Estimates for ideal, clean interfaces

formula  theory  remark  work of separation [J m-2]
TiTe2(0001)/Hf3Si2(110)  surrogate r²SCAN+rVV10  -  2.4
film of Be(0001) on CoSi2(111)  surrogate r²SCAN+rVV10  this method has passed no lab check, and failed one on pairs that react  2.6
CoB(210)/Cu2CdGeSe4(001)  surrogate r²SCAN+rVV10  this method failed a lab check: work of separation  1.4
V(100)/TbZn(100)  surrogate r²SCAN+rVV10  -  3.3
Na(111)/CsF(100)  surrogate r²SCAN+rVV10  this method failed a lab check: work of separation  0.3
Cu3Au(100)/PdSi(101)  surrogate r²SCAN+rVV10  -  2.9
Rb2S(110)/ZnTe(110)  surrogate r²SCAN+rVV10  -  0.5
Pm-3m LaB6(111) on Pnma SrZnO2(001)  surrogate r²SCAN+rVV10  this method failed a lab check: work of separation  1.4
Co2Si(101)/LuPd(100)  surrogate r²SCAN+rVV10  -  4.2
CuAu3(110)/AuSn(10-11)  surrogate r²SCAN+rVV10  -  2
film of Al(111) on Sn-terminated Ti2SnC(0001)  surrogate r²SCAN+rVV10  this method has passed no lab check, and failed one on pairs that react  1.7
La3TaO7(100)/CdO(100)  surrogate r²SCAN+rVV10  -  1